* Ba2Sr2Ta6O19 (P-3m1): ML-r²SCAN (remark: without LO-TO splitting) highest Γ-point phonon frequency 914 1/cm
* AgAlS2O8 (P4/ncc): ML-r²SCAN static dielectric constant ε0 8.0
* NbB2/GaN(10-10) interface: ML-r2SCAN with HSE06 band edges (remark: this method failed a lab check) n-SBH 0.75 eV
* Zn2MnO3 (Cm), Zn vacancy: ML-HSE06 (remark: further charges may be stable) acceptor ionization energy (0/-) 0.62 eV